crystal	space group	method	lowest Drude plasma frequency [eV]
Au4ORh4	#139	ML-r2SCAN	3.7